Values estimated by a neural network for materials that may not exist (not simulated directly):

- AgInTeSe (Cc), F_Te center: ML-HSE06 hybrid DFT (remark: further charges may be stable) charge-state transition level (+1/0) referenced to the VBM 0.94 eV
- K6Na3GaSb4 (P6_3/mmc), V_Sb center: ML-r2SCAN+rVV10 with HSE06 band edges (remark: further charges may be stable) charge-state transition level (+1/0) referenced to the VBM 1.26 eV